Within ML-r²SCAN, MgZrSi₂O₇ (C2, monoclinic) is found to have a static relative permittivity of 11.1.